1. melt-quenched amorphous (Al₀.₆₄La₀.₃₆)₂O₃: ML-r2SCAN+rVV10 (remark: a learned potential made the glass) elastic modulus (E) 102 GPa
2. a-Fe-Si-Co-B (21 at.% Si, 19 at.% Co and 15 at.% B, balance Fe): ML-DFT (r2SCAN) (remark: a learned potential made the glass; the modulus is about 15% above a fully relaxed glass's) elastic modulus (E) 181 GPa
3. melt-quenched amorphous ITO (In:Sn = 55:45): ML-r2SCAN+rVV10 (remark: a learned potential made the glass) elastic modulus (E) 117 GPa
4. amorphous In50Zn41Fe6Ga3 oxide: ML-r2SCAN+rVV10 (remark: a learned potential made the glass) elastic modulus (E) 103 GPa
5. amorphous Si47Zn20W17Ga16 oxide: ML-r2SCAN+rVV10 (remark: a learned potential made the glass) elastic modulus (E) 54 GPa
6. a-Co-P-Mo (22 at.% P and 7 at.% Mo, balance Co): ML-DFT (r2SCAN) (remark: a learned potential made the glass; the modulus is about 15% above a fully relaxed glass's) elastic modulus (E) 172 GPa
7. amorphous Si86Cu14 oxide: ML-r2SCAN+rVV10 (remark: a learned potential made the glass) elastic modulus (E) 65 GPa
8. amorphous Hf67Si17La16 oxynitride with 11% N: ML-r2SCAN+rVV10 (remark: a learned potential made the glass) elastic modulus (E) 123 GPa
9. amorphous Ta34Nb25La23Zr18 oxide: ML-r2SCAN+rVV10 (remark: a learned potential made the glass) elastic modulus (E) 90 GPa
10. melt-quenched amorphous Al₁₉.₇Si₁₂.₆B₉.₆O₃₆N₂₂.₁: ML-r2SCAN+rVV10 (remark: a learned potential made the glass) elastic modulus (E) 146 GPa
11. melt-quenched amorphous (Ti₀.₈₃Te₀.₁₇)O₂: ML-r2SCAN+rVV10 (remark: a learned potential made the glass) elastic modulus (E) 98 GPa
12. melt-quenched amorphous Sb-Te-Si-Se (26 at.% Te, 19 at.% Si and 19 at.% Se, balance Sb): ML-r2SCAN+rVV10 (remark: a learned potential made the glass) elastic modulus (E) 22.1 GPa
13. melt-quenched amorphous B-N-C (23 at.% N and 20 at.% C, balance B, 2.236 g/cm3): ML-r2SCAN+rVV10 (remark: a learned potential made the glass) elastic modulus (E) 238 GPa
14. melt-quenched amorphous Ta-Al-O (cation ratio Ta:Al = 79:21): ML-r2SCAN+rVV10 (remark: a learned potential made the glass) elastic modulus (E) 93 GPa
15. melt-quenched amorphous Si₀.₈₆₆C₀.₀₉₃N₀.₀₄₁:H (3 at.% H, 2.258 g/cm3): ML-r2SCAN+rVV10 (remark: a learned potential made the glass) elastic modulus (E) 117 GPa
16. amorphous Si49H34C17 at 2.216 g/cm³: ML-r2SCAN+rVV10 (remark: a learned potential made the glass) elastic modulus (E) 103 GPa
17. melt-quenched amorphous Zr₂₇Si₆.₉Y₄.₂O₃₇.₈N₂₄.₂: ML-r2SCAN+rVV10 (remark: a learned potential made the glass) elastic modulus (E) 139 GPa
18. melt-quenched amorphous (Ti₀.₅₈Si₀.₄₂)O₂: ML-r2SCAN+rVV10 (remark: a learned potential made the glass) elastic modulus (E) 80 GPa
19. melt-quenched amorphous (Si₀.₈₈Hf₀.₁₂)O₂: ML-r2SCAN+rVV10 (remark: a learned potential made the glass) elastic modulus (E) 69 GPa
20. melt-quenched amorphous hafnium yttrium titanium oxide (Hf₀.₇₅Y₀.₁₅Ti₀.₁O₁.₉₂₅): ML-r2SCAN+rVV10 (remark: a learned potential made the glass) elastic modulus (E) 142 GPa
21. amorphous Al58Si30B12 oxide: ML-r2SCAN+rVV10 (remark: a learned potential made the glass) elastic modulus (E) 100 GPa
22. melt-quenched amorphous indium tungsten tin magnesium oxide (In₀.₄₉W₀.₂₁Sn₀.₁₆Mg₀.₁₄O₁.₈₂₅): ML-r2SCAN+rVV10 (remark: a learned potential made the glass) elastic modulus (E) 96 GPa
23. melt-quenched amorphous H-Ni-N (29 at.% Ni and 8 at.% N, balance H, 2.175 g/cm3): ML-r2SCAN+rVV10 (remark: a learned potential made the glass) elastic modulus (E) 122 GPa
24. melt-quenched amorphous zinc titanium oxide (Zn₀.₇₁Ti₀.₂₉O₁.₂₉): ML-r2SCAN+rVV10 (remark: a learned potential made the glass) elastic modulus (E) 97 GPa
25. amorphous Bi52Sc48 oxide: ML-r2SCAN+rVV10 (remark: a learned potential made the glass) elastic modulus (E) 73 GPa
26. melt-quenched amorphous Si₂₃.₂Zr₁₀.₃B₄.₆O₃₈.₄N₂₃.₆: ML-r2SCAN+rVV10 (remark: a learned potential made the glass) elastic modulus (E) 117 GPa
27. melt-quenched amorphous S-Ge-Ag (17 at.% Ge and 10 at.% Ag, balance S): ML-r2SCAN+rVV10 (remark: a learned potential made the glass) elastic modulus (E) 19.1 GPa
28. melt-quenched amorphous Zr₂₇.₂Zn₁₁.₁O₅₄.₃N₇.₄: ML-r2SCAN+rVV10 (remark: a learned potential made the glass) elastic modulus (E) 131 GPa
29. melt-quenched amorphous B-Hf-O (cation ratio B:Hf = 95:5): ML-r2SCAN+rVV10 (remark: a learned potential made the glass) elastic modulus (E) 36.2 GPa
30. melt-quenched amorphous In-Se-Te-Ga (38 at.% Se, 10 at.% Te and 7 at.% Ga, balance In): ML-r2SCAN+rVV10 (remark: a learned potential made the glass) elastic modulus (E) 38.0 GPa
31. melt-quenched amorphous silicon hafnium niobium tantalum oxide (Si₀.₃₅Hf₀.₃₂Nb₀.₂₆Ta₀.₀₇O₂.₁₆₅): ML-r2SCAN+rVV10 (remark: a learned potential made the glass) elastic modulus (E) 79 GPa
32. amorphous Nb71Y29 oxynitride with 20% N: ML-r2SCAN+rVV10 (remark: a learned potential made the glass) elastic modulus (E) 108 GPa